Crystal; Symmetry; Case; Functional; Remark; Formation energy ΔE_f with the Fermi level at the center of the bandgap [eV]
barium hexafluorostannate; R-3; Rb dopant on a Ba site, at the defect's most favorable μ limit; ML-r2SCAN with HSE06 band edges; further charges may be stable; -0.60
SiS2; I-42d; P on Si's site, in the growth that favours it most; ML-r2SCAN with HSE06 band edges; further charges may be stable; 0.72